# room-temperature ML-estimated band gap for Cs2GePbBr6
value = '2.1 electronvolts'
Bear in mind that Ge0.56Pb0.44S has an ML-estimated band gap of 2.12 eV.